| Crystal | Space group | System | Functional | Remark | Result |
|---|---|---|---|---|---|
| tetragonal Na8Sc | I4/mmm | (110) surface plane | ML-r2SCAN | - | workfunction 2.7 eV |
| trigonal Ba3La2PtSn4Y8 | P3m1 | - | ML-r2SCAN | - | Drude plasma frequency 1.4 eV |
| Zr5Si3/diamond(111) contact | - | - | ML-r2SCAN with HSE06 band edges | this method failed a lab check | n-type Schottky barrier 4.0 eV |
| amorphous S69Mg17Sr14 oxynitride with 33% N | - | - | ML-r2SCAN | a learned potential made the glass | estimated bandgap energy with band tails included 3.2 eV |